# Estimates from a network trained on simulations for real and hypothetical materials (not simulated directly)

Task: estimate the ML-r²SCAN+rVV10 result for Cd8Zn7BeTe16As32 (space group I-4, tetragonal).
Answer: average lattice thermal conductivity κL at 300 K without isotope scattering (Boltzmann transport equation, r2SCAN) 2.8 W m-1 K-1

Q: What does ML-r²SCAN with hybrid band edges give for the a-Hf0.7Pr0.3O1.85/1L-WSe2 interface (remark: a learned potential made the glass; this method failed a lab check; 4f levels left out)?
A: The electron barrier from WSe2 into Hf0.7Pr0.3O1.85 is 2.2 eV.

Q: What does ML-r²SCAN+rVV10 give for zirconium monotelluride (10-11)/yttrium borate (100) (remark: this method failed a lab check)?
A: The work of interfacial separation is 1.6 J m⁻².

Task: estimate the ML-HSEsol result for TiLa2Se5 (space group Pbam, orthorhombic).
Answer: E_f -1.9 eV atom⁻¹

Task: estimate the ML-HSE06 + SOC result for ZnSe/GaAs0.5625P0.4375 on GaAs(001) (remark: this method failed a lab check).
Answer: electron barrier from ZnSe into GaAs0.5625P0.4375 0.1 eV

Task: estimate the ML-r²SCAN+rVV10 with HSE06 band edges result for TmTl(110) deposited on tungsten trioxide (001) (remark: this method failed a lab check; 4f levels left out).
Answer: ΦBn -1.0 eV

Task: estimate the ML-r²SCAN+rVV10 result for amorphous Si62La28Al10 oxide (remark: a learned potential made the glass).
Answer: mass density 3.7 g/cc

Task: estimate the ML model of the study of adsorption in HSE06+D4 (starting from r²SCAN's structures) result for Ga3ScCa5SrBa2O14(001) surface (space group F222, orthorhombic).
Answer: ΔE_ads of H (HSE06-D4) 0.1 eV

Q: What does ML-r2SCAN give for Nb6W5Fe (space group Immm)?
A: The intrinsic resistivity at 300 K is 13 μΩ cm.

Task: estimate the ML-r²SCAN+rVV10 with HSE06 band edges result for Ta2AlC(0001) deposited on K3OI(100) (remark: this method failed a lab check).
Answer: ΦBn 0.1 eV

Task: estimate the ML-r2SCAN result for cobalt/β-Ga2O3(001).
Answer: energy per unit interface area 2.6 J m⁻²

Q: What does ML-r²SCAN+U give for CoNiCu2O4 (space group P2/m, monoclinic) (at a temperature of 300 K)?
A: The lattice thermal conductivity without isotope scattering is 48 W m-1 K-1.